# Values estimated by a neural network

[ML-r²SCAN+rVV10] BaSrMnPbSe4 [Cmce]: highest LO phonon frequency at Γ = 244 cm⁻¹
[ML-r²SCAN+rVV10] FeTe2O8(O2) [P-1]: effective hole mass for density of states calculations = 9.0 m₀
[ML-r2SCAN] BaRuInSn2 [C2]: daylight transmission at 10 nm thickness = 27.5 %
[ML-r²SCAN+U] Sr(VO)2(AsO4)2 [P2_12_12_1]: Poisson coefficient = 0.258